Surrogate-model predictions

* monoclinic Cu2SnS3(010)/tetragonal CuGaSe2(110) interface: surrogate r2SCAN+rVV10 ideal work of separation (W_sep) 1.3 J m⁻²
* NiAl(110)/fluorite-structured BaF2(111) stack: surrogate r2SCAN+rVV10 (remark: this method failed a lab check: a work of adhesion's change between two substrates) separation work 0.7 J m⁻²
* cubic TbHg(100)/orthorhombic FeAl6(111) interface: surrogate r2SCAN+rVV10 ideal work of separation (W_sep) 2.7 J m⁻²
* C15 LuIr2(100)/cubic Xe(110) interface: surrogate r2SCAN+rVV10 (remark: this method failed a lab check: work of separation) ideal work of separation (W_sep) 0.3 J m⁻²
* P4/mcc TaTe4(110) on P-3m1 Pr2O3(01-11): surrogate r2SCAN+rVV10 (remark: this method failed a lab check: work of separation) ideal work of separation (W_sep) 0.7 J m⁻²
* Im-3m Li(111) on Pm-3m KMnF3(100): surrogate r2SCAN+rVV10 (remark: this method failed a lab check: work of separation) ideal work of separation (W_sep) 1.9 J m⁻²
* rhombohedral LiNbO3(11-20)/rhombohedral InF3(10-14) interface: surrogate r2SCAN+rVV10 ideal work of separation (W_sep) 1.6 J m⁻²
* Li(110)/anti-CdI2-structured Ta2C(01−11) stack: surrogate r2SCAN+rVV10 (remark: this method has passed no lab check, and failed one on pairs that react) separation work 2.1 J m⁻²